# ML estimates for materials that may not exist (not first-principles results)

With ML-DD-RSH-CAM, we obtain for Zr on Y's site in Y2Ge2O7 [Fd-3m] (remark: further charges may be stable) a transition level above valence band (0/-1) of 6.26 eV. Calculations on TaV2 on ZnS(001) with ML-r²SCAN with HSE06 band edges (remark: this method failed a lab check) yield an electron barrier of 1.21 eV. With ML-r²SCAN+rVV10, we obtain for bilayer GaUTe (remark: this method failed a lab check) a work of separation of 0.346 J/m². Calculations on largely disordered AlPd on amorphous Al2O3 with 2 O/nm² between them with ML-r2SCAN (remark: a learned potential made the glass) yield a unrelaxed work of separation of 2.68 J/m².